Read every value below as a machine-learned estimate of what the stated method would give, not as a calculation or measurement. Some random noise has been added.

With exchange and correlation described by surrogate r²SCAN, the relaxed adhesion energy (work per area to split the interface, minimized over which surface keeps the impurity) for Bi(0001) on YVO4(100) (zircon structure) with 3.7 C atoms per square nanometre where the two meet (remark: not checked against measurements) is 0.2 J/m2.
For Au(001) in contact with V-terminated VB2(0001) (aluminium diboride structure) across an interface containing 4.3 N atoms per square nanometre (remark: this method has passed no lab check, and failed one on pairs that react), surrogate r2SCAN+rVV10 gives the relaxed interfacial work of separation as 2.22 J/m2.
The complex binding energy (neutral defects, energy cost of separating the pair) that surrogate HSE assigns to Si on Zn's site next to Ta on In's site in InGaZnO4 (P2/m, an ordered alloy) is -0.69 eV.
The surrogate HSE prediction for the pair binding energy for neutral pair from neutral constituents (> 0 is attractive) of manganese incorporated on the zinc sublattice complexed with carbon at an interstitial site (Mn<sub>Zn</sub>–C<sub>i</sub>) in ZnSe is 3.70 eV.
Applied to Cu on Ge's site next to H on Si's site in zinc-blende SiGe (F-43m, an ordered alloy), surrogate HSE gives the binding energy (positive if they attract) (between neutral defects) as about 1.2 eV.
Within the surrogate r²SCAN approximation, the segregation energy for an extra Ni atom between lattice sites at the buried interface of a-ScTaO4-covered Si(001) (remark: an idealized interface; a learned potential made the glass) takes the value 0.0 eV.
The impurity-modified work of separation that surrogate r2SCAN+rVV10 assigns to an interface holding 9.0 S atoms per square nanometre between Bi(0001) and Sc-terminated ScB2(0001) (aluminium diboride structure) (remark: this method has passed no lab check, and failed one on pairs that react) is about 0.7 J/m2.
The surrogate r²SCAN data give the interfacial segregation energy (energy at the preferred interface site, taking the semiconductor interior as zero) for interstitial C located at the SiGe(001)/Yb3Si5 boundary (remark: an idealized interface) as -2.55 eV.
As for a Cr–Hf defect pair (CrSi–HfSi) in diamond cubic silicon (Fd3̄m, no. 227), the binding energy (positive if they attract) (between neutral defects) with surrogate HSE comes out at about 1.75 eV.
Surrogate HSE binding energy (positive if bound) for neutral defects for Sb on Ga's site next to interstitial Sc in β-Ga2O3 (C2/m): -0.6 eV.
For a system consisting of an interstitial F atom adjacent to an interstitial Al atom in 4H-SiC (P6_3mc), the surrogate HSE binding energy (positive if they attract) (between neutral defects) is about 2.2 eV.
Question: For C on O's site next to S on O's site in anatase TiO2 (I41/amd), what is the pair binding energy (isolated defects minus complex) for neutral defects in surrogate HSE? Answer: about 1.4 eV.
For Zn(0001) on B-terminated W2B(001) (CuAl2 structure) with F at a coverage of 0.67 ML where the two meet (remark: not checked against measurements), the interfacial work of separation (both surfaces relaxed, impurity retained by the one that binds it more strongly) at the surrogate r²SCAN level of theory is 0.45 J/m2.
With surrogate r²SCAN, the solute segregation energy (energy with the dopant at its preferred interface site less that with it in the semiconductor) for Re2P on Si(001) with one Te atom in place of a host Si atom at the interface (remark: an idealized interface) is -1.6 eV.
For substitutional N on the Si site at the boundary between SiGe(001) and a film of a-Ti0.6Zn0.4O1.6 (remark: an idealized interface; a learned potential made the glass), the interfacial segregation energy at the surrogate r²SCAN level of theory is -1.65 eV.
We report the surrogate r²SCAN interfacial segregation energy (energy at the preferred interface site, taking the semiconductor interior as zero) for an interface between ErAu (relaxed from COD 1510124) and Si(111) containing the Ta interstitial (remark: an idealized interface) as about -1.80 eV.
